Estimates from a network trained on simulations for possibly hypothetical materials:

With ML-DFT-PBEsol, we obtain for Li9Mo3P3N14 (P6_3mc) (remark: without LO-TO splitting) a highest zone-center phonon of 1080 cm⁻¹.
With ML-DFT-r2SCAN, we obtain for Li in Au at 600 K a free energy of segregation to grain boundaries of -0.08 eV.
With ML-r2SCAN with hybrid band edges, we obtain for the ML MoS2/amorphous Sr0.8Al0.2O1.1 interface (remark: a learned potential made the glass; this method failed a lab check) an electron barrier of 3.27 eV.
With ML-DFT-r2SCAN, we obtain for CaSn4Cu6 (I-42m) a plasma frequency of 4.53 eV.
Calculations on Cs3BaSiClO8 (P-3m1) with ML-DFT-r2SCAN yield an electron effective mass of 0.70 electron masses.
Calculations on C on P's site in MgP2 (P43212) with ML-DD-RSH-CAM (remark: further charges may be stable) yield a transition level above valence band (0/-1) of 1.21 eV.
Calculations on Y8GeTe2PS4(21-31) surface (R3m) with ML-r2SCAN+rVV10 yield a work function of 3.14 eV.
With ML-DFT-HSE06, we obtain for KNaLiAs (Pmn21) an electronic permittivity of 5.80.
Calculations on the (10-12) surface of KAu11Ga20 (P-3m1) with ML-DFT-r2SCAN yield a surface energy of 0.69 J/m².
With ML-DFT-HSE06, we obtain for GaAsSe3(130) surface (Cmc2_1) (from the bulk band edges) an ionization energy of 5.75 eV.
Calculations on HfRh in contact with BeTe(001) with ML-DFT-r2SCAN yield an interface energy of 0.56 J/m².
Calculations on amorphous Sr0.85Al0.11Mg0.04O0.584N0.314 with ML-DFT-r2SCAN (remark: a learned potential made the glass) yield a static dielectric constant of 15.5.